Estimated by a model fitted to DFT

Crystal & Space group & Case & Method & Remark & Result \\
\hline
zinc-blende GaAs & F-43m & Be substituting for Ga paired with W at a Ga site & ML-estimated HSE06 & shallow levels aren't counted & ε(+1/0) above the valence band maximum 0.65 eV \\
3C-SiC & F-43m & vanadium (V, which isn't a vacancy) on Si's site next to interstitial Mn & surrogate HSE06 & - & pairing energy for vanadium$_{Si}$[0] + Mn$_{i}$[0] → (vanadium$_{Si}$-Mn$_{i}$)[0] (> 0 is attractive) 1.5 eV \\
bixbyite In2O3 & - & extra N atom between lattice sites in the first coordination shell of Hf on the In sublattice & estimated HSE06 & - & binding energy for all-neutral constituents 1.33 eV \\
wurtzite AlN & - & S at a N site beside substitutional Na on the Al sublattice & estimated HSE06 & - & binding energy (positive if they attract) (Na_Al(-1) + S_N(+1) → Na_Al–S_N(0)) 1.06 eV \\
HfO2 & P21/c & +1 state of As_O bound to a nearest-neighbour O vacancy, monoclinic & surrogate r2SCAN & - & migration energy 2.81 eV \\
monoclinic ZrO2 & - & Se on the O sublattice adjacent to the La-on-Zr substitution & ML-HSE06 & shallow levels aren't counted & location of ε(+5/+3) above the valence band edge 0.56 eV \\
Si-I & - & Ag_Si-Cr_i complex & ML-estimated HSE06 & - & binding energy (positive if they attract) (Ag_Si(-1) + Cr_i(+1) → Ag_Si–Cr_i(0)) 1.41 eV \\
wurtzite GaN & P63mc & interstitial Li beside substitutional Sn on the Ga sublattice & ML-estimated HSE06 & - & binding energy at E_F = the valence band's top -0.45 eV \\
diamond-cubic Ge & - & C_i interstitial paired with a Ni_i interstitial & estimated HSE06 & shallow levels aren't counted & thermodynamic charge transition level (+1/0) from the valence band 0.01 eV \\
hafnon, HfSiO4 & - & Zr at a site normally held by Si adjacent to Zr at a site normally held by Si & ML-estimated HSE06 & shallow levels aren't counted & +2/+1 charge-state transition energy above the VBM 0.07 eV \\
C & Fd-3m & interstitial Co directly beside the C interstitial & ML-predicted HSE06 & shallow levels aren't counted & energy of the 0/-1 transition above the valence band top 3.57 eV \\
α-quartz SiO2 & - & As_Si-Cu_i pair & ML-predicted HSE06 & - & stabilization energy of the pair in As_Si(-1) + Cu_i(-1) → As_Si–Cu_i(-2) 0.26 eV \\
rutile SnO2 & P42/mnm & complex of beryllium at a tin site and an extra, interstitial chromium atom & ML-estimated HSE06 & - & energy gain upon Be_Sn(-1) + Cr_i(+3) → Be_Sn–Cr_i(+2) 3.35 eV \\
Hf0.5Zr0.5O2 in hafnia's polar orthorhombic form, with Hf and Zr in alternate (001) planes & - & Be on the Zr site next to a V_O vacancy & ML-estimated HSE06 & - & binding energy (Fermi level at mid-gap) 2 eV \\
ZnTe & - & +1 state of Fe_i, zinc-blende & ML-predicted r2SCAN & - & activation energy for migration 0.39 eV \\
beta-Ga2O3 & C2/m & F occupying one O site and Y substituting for Ga on neighbouring sites & surrogate HSE06 & - & neutral complex dissociation energy 0.16 eV \\